Rough figures, taken from calculations and perturbed at random

crystal & space group & case & theory & remark & result \\
\hline
4H-SiC & P63mc & carbon-carbon pair (C_Si–C_Si) & approximate DFT-HSE06 & - & binding energy (positive if they attract) (C_Si(0) + C_Si(0) + h⁺ → C_Si–C_Si(+1)) -0.2 eV \\
alpha-quartz SiO2 & P3221 & carbon-sulfur pair (C_O–S_O) & approximate DFT-HSE06 & - & binding energy (positive if they attract) (C_O(+1) + S_O(0) → C_O–S_O(+1)) 2.21 eV \\
CdTe & - & indium-phosphorus pair (In_Cd–P_Te) & approximate DFT-HSE06 & - & binding energy (positive if they attract) (In_Cd(+1) + P_Te(-1) → In_Cd–P_Te(0)) 0.29 eV \\
cubic diamond (C) & - & germanium-germanium pair (Ge_C–Ge_C) & approximate DFT-HSE06 & - & binding energy (positive if they attract) (Ge_C(0) + Ge_C(0) → Ge_C–Ge_C(0)) -2.6 eV \\
Si & - & carbon-carbon pair (C_i–C_i) & approximate DFT-HSE06 & - & binding energy (positive if they attract) (Fermi level at the conduction band's bottom) 3.05 eV \\
ZnO & - & chlorine-vacancy pair (Cl_O–V_Zn) & approximate DFT-HSE06 & - & binding energy (positive if they attract) (Cl_O(+1) + v_Zn(0) → Cl_O–v_Zn(+1)) 1.17 eV \\
hexagonal BN & - & carbon-vacancy pair (C_B–V_N) & approximate DFT-HSE06 & C_B–v_N can rearrange into a lower defect & binding energy (positive if they attract) (between neutral defects) 2.49 eV \\
InP & - & oxygen-hydrogen pair (O_P–H_i) & approximate DFT-HSE06 & O_P–H_i(0) has rearranged away from the named sites & binding energy (positive if they attract) (O_P(0) + H_i(+1) + e⁻ → O_P–H_i(0)) 1.81 eV \\
C-type Sc2O3 & - & fluorine-vacancy pair (F_O–V_Sc) & approximate DFT-HSE06 & - & binding energy (positive if they attract) (Fermi level at the conduction band's bottom) 0.56 eV \\
rhombohedral LaAlO3 & - & lanthanum–oxygen divacancy (V_La–V_O) & approximate DFT-HSE06 & - & binding energy (positive if they attract) (v_La(-1) + v_O(+2) → v_La–v_O(+1)) 1.11 eV \\
AlN & - & boron-vacancy pair (B_Al–V_Al) & approximate DFT-HSE06 & B_Al–v_Al can rearrange into a lower defect; v_Al can rearrange into a lower defect & binding energy (positive if they attract) (B_Al(0) + v_Al(-3) → B_Al–v_Al(-3)) -0.12 eV \\
alpha-Al2O3 & R-3c & carbon-gallium pair (C_Al–Ga_Al) & approximate DFT-HSE06 & - & binding energy (positive if they attract) (C_Al(+3) + Ga_Al(0) → C_Al–Ga_Al(+3)) 0.33 eV \\
monoclinic ZrO2 & P21/c & niobium-scandium pair (Nb_Zr–Sc_Zr) & approximate DFT-HSE06 & - & binding energy (positive if they attract) (between neutral defects) 3.43 eV \\
Ge & - & vacancy-oxygen pair (V_Ge–O_i) & approximate DFT-HSE06 & - & binding energy (positive if they attract) (between neutral defects) 1.93 eV \\
HfZrO4 & Pc & lanthanum-hydrogen pair (La_Zr–H_i), an ordered alloy & approximate DFT-HSE06 & - & binding energy (positive if they attract) (between neutral defects) 4.18 eV \\
CuAu-type InGaAs2 & - & sulfur-sulfur pair (S_As–S_As), an ordered alloy & approximate DFT-HSE06 & - & binding energy (positive if they attract) (S_As(+1) + S_As(+1) → S_As–S_As(+2)) -0.06 eV \\
MgO & Fm-3m & vacancy of Mg next to a vacancy of Mg & approximate DFT-HSE06 & - & binding energy (positive if they attract) (v_Mg(-2) + v_Mg(-1) → v_Mg–v_Mg(-3)) -0.99 eV \\
monoclinic Ga2O3 & - & aluminum-vacancy pair (Al_Ga–V_Ga) & approximate DFT-HSE06 & Al_Ga–v_Ga can rearrange into a lower defect; v_Ga can rearrange into a lower defect & binding energy (positive if they attract) (between neutral defects) -0.36 eV \\
monoclinic HfO2 & P21/c & niobium-hydrogen pair (Nb_Hf–H_i) & approximate DFT-HSE06 & - & binding energy (positive if they attract) (Nb_Hf(+1) + H_i(+1) → Nb_Hf–H_i(+2)) -0.24 eV \\
zinc-blende SiGe & F-43m & B on Si's site next to interstitial O, an ordered alloy & approximate DFT-HSE06 & B_Si(-1) can rearrange into a lower defect & binding energy (positive if they attract) (between neutral defects) 0.16 eV \\
bixbyite In2O3 & Ia-3 & Zn on In's site next to a vacancy of O & approximate DFT-HSE06 & - & binding energy (positive if they attract) (between neutral defects) 3.36 eV \\
GaSb & - & silicon-vacancy pair (Si_Sb–V_Sb) & approximate DFT-HSE06 & Si_Sb–v_Sb(-2) can rearrange into a lower defect; the host may rearrange around Si_Sb–v_Sb(-2); Si_Sb–v_Sb can rearrange into a lower defect; v_Sb(-1) can rearrange into a lower defect; v_Sb can rearrange into a lower defect & binding energy (positive if they attract) (Fermi level at the conduction band's bottom) 0.06 eV \\
ZnSe & - & indium-nitrogen pair (In_Zn–N_Se) & approximate DFT-HSE06 & - & binding energy (positive if they attract) (between neutral defects) 3.18 eV \\
GaN & - & boron-vacancy pair (B_Ga–V_Ga) & approximate DFT-HSE06 & B_Ga–v_Ga can rearrange into a lower defect & binding energy (positive if they attract) (B_Ga(0) + v_Ga(-1) → B_Ga–v_Ga(-1)) 0.25 eV \\